# Learned estimates of DFT results for materials that may not exist (not simulated directly)

Within ML-r2SCAN+rVV10, a hexagonal Co(10-10)/tetragonal CuInS2(110) stack (remark: this method failed a lab check) is found to have a work of separation of 2.0 J/m².